1. Sr4Zn4Ge19 (strontium zinc germanide) (I-43m): ML-HSE06 predicted band gap 0.57 eV
2. GePO3(AsO4) (P-1): ML-G0W0 with spin-orbit coupling predicted band gap 6.77 eV
3. LiCeY3BiS9 (Imma): ML-HSE06 predicted band gap 0.08 eV
4. Ir9Sn2Ge (iridium tin germanide) (P4/mmm): ML-HSE06 predicted band gap 0.00 eV
5. GePO3N (P1): ML-GW (G₀W₀@r²SCAN) predicted band gap 7.12 eV
6. LiSbS3 (R-3): ML-HSE06 predicted band gap 2.15 eV
7. KLiPuO3 (potassium lithium plutonium oxide) (C2/c): ML-HSE06 predicted band gap 2.86 eV
8. ScNbS4 (scandium niobium sulfide) (C2/m): ML-HSE06 predicted band gap 0.49 eV